Surrogate-model predictions

Crystal	Functional	Remark	W_sep [J/m²]
hexagonal Ru(10-10)/hexagonal ZnO(11-20)	ML-estimated r2SCAN+rVV10	this method failed a lab check: work of separation	2.04
tetragonal MnPd(001)/cubic YP(100)	ML-estimated r2SCAN+rVV10	-	2.71
cubic NbN(100)/α-Al(100)	ML-estimated r2SCAN+rVV10	-	1.64
orthorhombic FeB(001)/CaF2-type NiSi2(110)	ML-estimated r2SCAN+rVV10	-	2.77
orthorhombic KAuO2(010)/tetragonal ZnGeAs2(101)	ML-estimated r2SCAN+rVV10	-	0.33
tetragonal Zr2Si(001)/cubic LaPd3(100)	ML-estimated r2SCAN+rVV10	-	4.48
cubic AlSb(111)B/hexagonal Li3P(0001)	ML-estimated r2SCAN+rVV10	-	1.22
tetragonal TaP(103)/hexagonal Ti(0001)	ML-estimated r2SCAN+rVV10	-	4.3
orthorhombic ScSi(001)/trigonal TiSe2(0001)	ML-estimated r2SCAN+rVV10	-	1.05
cubic CoGa(110)/cubic TaIr3(100)	ML-estimated r2SCAN+rVV10	-	4.75
β-Mg2Si(111)/orthorhombic Sc2Se3(001)	ML-estimated r2SCAN+rVV10	-	0.65
cubic InAs(110)/orthorhombic InOF(101)	ML-estimated r2SCAN+rVV10	-	0.85
hexagonal WSe2(0001)/cubic Mg2Sn(111)	ML-estimated r2SCAN+rVV10	-	0.39
orthorhombic Si2N2O(110)/tetragonal RbAlF4(001)	ML-estimated r2SCAN+rVV10	-	0.52
orthorhombic YGe(001)/hexagonal ZrNi3(10-10)	ML-estimated r2SCAN+rVV10	-	3.11
monoclinic Hf2Te(001)/face-centered cubic Ag(100)	ML-estimated r2SCAN+rVV10	-	1.42